A fitted model's guesses for known or invented materials (not first-principles results).

According to ML-r2SCAN meta-GGA, a Ti3SiC2/β-Ga2O3(-201) stack has an interface energy of -3.5 J/m². According to ML-r2SCAN meta-GGA, a Pd/GaP(110) stack has an interface energy of -1.7 J/m². At the ML-r2SCAN meta-GGA level, a Zr3Si2/4H-SiC(000-1) stack shows an interface energy of 1.8 J/m². At the ML-r2SCAN meta-GGA level, a ScZn/In2AsP(001) stack shows an interface energy of -0.9 J/m². At the ML-r2SCAN meta-GGA level, CaAl2 on Si(110) shows an interface energy of 0.6 J/m². According to ML-r2SCAN meta-GGA, a MgAu/diamond(110) stack has an interface energy of 4.4 J/m². At the ML-r2SCAN meta-GGA level, a Ni3Si/CdZnTe2(001) stack shows an interface energy of 1.4 J/m². At the ML-r2SCAN meta-GGA level, Tl on GaP(110) shows an interface energy of 0.9 J/m². According to ML-r2SCAN meta-GGA, Sr5Ge3 on In2AsP(110) has an interface energy of -0.7 J/m². At the ML-r2SCAN meta-GGA level, a CuGa2/Si(110) stack shows an interface energy of 0.8 J/m². According to ML-r2SCAN meta-GGA, a C49-TiSi2/ZnTe(110) stack has an interface energy of 1.0 J/m². At the ML-r2SCAN meta-GGA level, a Mo2N/AlGaN2(0001) stack shows an interface energy of 1.3 J/m².